A machine-learned model estimated all of the following values to approximate the stated functional; they are not calculations or measurements. Some random noise has been added.

Estimated relaxed film-substrate work of separation for Cu (111) deposited over Mg at an areal density of 13.4 nm^-2 on Sr-terminated orthorhombic perovskite-structured SrZrO3 (101) (remark: not checked against measurements) (ML-r2SCAN meta-GGA): 1.3 J/m^2.
Applied to an interstitial Sc atom placed at the LaCu2 (relaxed from COD 1524225)-on-Si (001) interface (remark: an idealized interface), ML-r2SCAN meta-GGA gives the best-site segregation energy (interface minus semiconductor interior) as -2.67 eV.
The ML-r2SCAN meta-GGA prediction for the interfacial work of separation of B-type pentoxide-structured Ta2O5 (111) coated with Cr (110), with 1/3 ML of F at the boundary (remark: not checked against measurements) is 0.6 J/m^2.
According to ML-HSE06 hybrid DFT, the binding energy Eb for neutral defects (energy cost of separating the pair) for Y on the Ge site complexed with Fe on the Ge site in zinc-blende SiGe (ordered arrangement of the alloy atoms) equals about 1.2 eV.
